Estimated by a model fitted to DFT

When Pt(111) on Li3PO4(010) (lithiophosphate structure) is calculated with estimated r2SCAN+rVV10 (remark: this method failed a lab check: a work of adhesion's change between two substrates), the work of separation is 0.75 J/m².
When a film of R-3m Sr3V2O8(0001) on Pnma Sr2Sn(100) is calculated with estimated r2SCAN+rVV10, the work of separation is 1.24 J/m².
When P6/mmm MgB2(10-10) on R-3 CaPtF6(01-12) is calculated with estimated r2SCAN+rVV10 (remark: this method failed a lab check: work of separation), the work of separation is 4.2 J/m².
When a film of P4/mmm NbRu(101) on F-43m YNiBi(100) is calculated with estimated r2SCAN+rVV10 (remark: this method failed a lab check: work of separation), the work of separation is 2.88 J/m².
When a film of P42/mnm V8N(110) on P63/mmc TaS2(0001) is calculated with estimated r2SCAN+rVV10, the work of separation is 2.94 J/m².
When a film of P4/mmm TiAl(110) on I41/amd ZrSiO4(110) is calculated with estimated r2SCAN+rVV10 (remark: this method failed a lab check: work of separation), the work of separation is 1.3 J/m².
We ran estimated r2SCAN+rVV10 on a film of P63/mmc Mg(10-10) on P-6m2 MoP(10-11) and found that its work of separation is 2.44 J/m².
When a film of P63/mmc LiO(0001) on Fdd2 PtF4(100) is calculated with estimated r2SCAN+rVV10, the work of separation is 1.72 J/m².
We ran estimated r2SCAN+rVV10 on P63/mmc Ti(10-10) on P63/mmc Co(10-11) and found that its work of separation is 5.26 J/m².
When a film of Fm-3m NaCl(100) on P-3m1 CaMg2Sb2(0001) is calculated with estimated r2SCAN+rVV10, the work of separation is 0.46 J/m².
When a film of P4/mmm MnAl(001) on Fm-3m TaN(100) is calculated with estimated r2SCAN+rVV10, the work of separation is 3.11 J/m².
When a film of I41/a CaWO4(001) on Fd-3m MgSc2S4(100) is calculated with estimated r2SCAN+rVV10, the work of separation is 0.86 J/m².